Calculated results with some random noise added

Formula	Symmetry	Case	Functional	Remark	Result
bixbyite In2O3	Ia-3	substitutional W on the In site with substitutional Zr on the In site as its nearest neighbour	approximate HSE06	-	binding energy (positive if they attract) (W_In(+3) + Zr_In(+1) → W_In–Zr_In(+4)) -1.06 eV
silicon	-	B on Si's site next to Ga on Si's site	approximate HSE06	-	thermodynamic 0/-1 level above the valence band 0.02 eV
GeO2	P42/mnm	Sn migration by the interstitial mechanism, rutile, charge +4	approximate r2SCAN	-	energy barrier for diffusion (excluding formation) (along [0 1 0]) 2.36 eV
SiGe, ordered as zinc blende (the real alloy is random)	-	complex of P in place of one Ge atom and a F atom at an interstitial site	approximate HSE06	F_i can rearrange into a lower defect	binding energy of the neutral pair 1.68 eV
4H-SiC	-	complex of F on the C site and P substituting for C	approximate HSE06	-	E(+1/0) − E_VBM 2.59 eV
quartz (SiO2)	P3221	C-on-Si substitution and the O monovacancy on neighbouring sites	approximate HSE06	C_Si–v_O(0) may not be converged; C_Si–v_O(0) has rearranged away from the named sites	binding energy for E_F pinned at mid-gap 0.64 eV
bulk 2H-MoS2	-	complex of C substituting for S and Se on the S site	approximate HSE06	C_S–Se_S(-1) has its parts in two layers	binding energy of the -1 complex -0.1 eV
rutile TiO2	-	vacancy on the oxygen site	approximate HSE06	sensitive to the host's soft mode	location of ε(+1/0) above the valence band edge 3.33 eV
AlN	P63mc	migration of interstitial C, wurtzite, charge +2	approximate r2SCAN	-	migration barrier (within the (0 0 1) plane) 1.64 eV
beta-Si3N4	-	Ti at a Si site next to interstitial H	approximate HSE06	-	energy gain upon Ti_Si(0) + H_i(+1) → Ti_Si–H_i(+1) -0.22 eV
hafnon (HfSiO4)	-	B on Si's site next to a vacancy of O	approximate HSE06	B_Si–v_O(-4) has rearranged away from the named sites; some electrons of B_Si–v_O(-4) may be the host's own; B_Si–v_O(-4) may not be converged; some electrons of v_O(-3) may be the host's own	energy gain upon B_Si(-1) + v_O(-3) → B_Si–v_O(-4) -1.19 eV
zinc-blende ZnS	F-43m	Cl replacing a S atom beside substitutional Ag on the Zn sublattice	approximate HSE06	-	binding energy (positive if they attract) (Fermi level at the conduction band's bottom) 0.62 eV